Estimates for ideal, clean interfaces

GdSb(100) on NdGa2(10-11) by estimated r2SCAN+rVV10 -> W_sep 1.51 J/m^2